Machine-learning estimates for possibly hypothetical materials (not first-principles results)

ML-r²SCAN+U gives Ba1 Ni1 O8 Ru2 in C2/m, no. 12 a shear modulus of 20 GPa.
ML-r²SCAN+rVV10 gives a β-Mn-type Mo3Al2C (100)/cubic LaSn3 (100) junction (remark: this method failed a lab check) a work of separation of 2.7 J/m².